CdSe/GaAs0.9375P0.0625 on GaAs(001) | ML-HSE06 + spin-orbit coupling (remark: this method failed a lab check) | E_v(CdSe) - E_v(GaAs₀.₉₃₇₅P₀.₀₆₂₅) -0.6 eV
interface of In₀.₂₅Ga₀.₇₅As₀.₃₁₂₅Sb₀.₆₈₇₅ with Mg₀.₅₆₂₅Hg₀.₄₃₇₅S, (001) orientation, at the in-plane lattice constant of In₀.₆₂₅Al₀.₃₇₅As | ML-HSE06 + spin-orbit coupling (remark: this method failed a lab check) | E_v(In₀.₂₅Ga₀.₇₅As₀.₃₁₂₅Sb₀.₆₈₇₅) - E_v(Hg₀.₄₃₇₅Mg₀.₅₆₂₅S) 1.9 eV